Values estimated by a neural network for known or invented materials.

Compound; Space group; System; Functional; Remark; IP [eV]
B4C; Cmc21; (110) surface, from the bulk band edges; ML-r²SCAN; -; 5.72
(118) CdMg4O5 surface; I-4m2, #119; from the bulk band edges; ML-HSE; -; 5.97
(102) Zn2SiO4 surface; I-42d, #122; from the bulk band edges; ML-HSE; -; 8.86
Co2Al4O9; C2/m; (001) surface, from the bulk band edges; ML-r²SCAN; -; 7.49
(1-10) MnCu8Mo7F48 surface; P1, #1; from the bulk band edges; ML-HSE; -; 7.81
(310) Ba3U2PuO9 surface; C2/m, #12; from the bulk band edges; ML-r²SCAN+U; -; 3.02
(30-1) PrGd3S6 surface; P21/m, #11; from the bulk band edges; ML-r²SCAN; 4f levels left out; 6.24
(001) PuCl4 surface; P2/c, #13; from the bulk band edges; ML-HSE; -; 8.73
(001) Dy2ZrS5 surface; Pnma, #62; from the bulk band edges; ML-r²SCAN; 4f levels left out; 6.34
(210) MgMn3FeO6 surface; Fm-3m, #225; from the bulk band edges; ML-r²SCAN; -; 4.31
(110) CaMoO4 surface; I41/amd, #141; from the bulk band edges; ML-HSE; -; 9.02
(0001) LiAlSn2F12 surface; P-31c, #163; from the bulk band edges; ML-HSE; -; 12.06
(130) KB3H8 surface; Cmcm, #63; from the bulk band edges; ML-r²SCAN; -; 7.44
(001) AgGeF3 surface; Pbca, #61; from the bulk band edges; ML-r²SCAN; -; 6.29
(110) Ag2S surface; Pn-3m, #224; from the bulk band edges; ML-r²SCAN; -; 5.94
(11-1) Ca10Tm2Mg2MoO18 surface; Cm, #8; from the bulk band edges; ML-r²SCAN; 4f levels left out; 4.66
(101) AuPO4 surface; P-1, #2; from the bulk band edges; ML-HSE; -; 8.92
(110) MnFeSe2 surface; I-42d, #122; from the bulk band edges; ML-HSE; -; 6.15
(241) SrAg2F4 surface; C2/m, #12; from the bulk band edges; ML-HSE; -; 7.01
Ag4RuO4; P42/n; (111) surface, from the bulk band edges; ML-HSE; -; 5.98
(100) MnAl7Nb7WO32 surface; Pm, #6; from the bulk band edges; ML-r²SCAN; -; 5.57
(0001) FrSmS2 surface; R-3m, #166; from the bulk band edges; ML-HSE; 4f levels left out; 2.41
Mn3GaAg8Sb6S21; Pmmm; (001) surface, from the bulk band edges; ML-HSE; -; 5.66
(10-14) KLaS2 surface; R-3m, #166; from the bulk band edges; ML-r²SCAN+rVV10; -; 5.13